ML-hybrid DFT (HSE06) predicts that C17H13VO4Ta (space group P21) has a predicted lowest direct bandgap of 3.32 eV.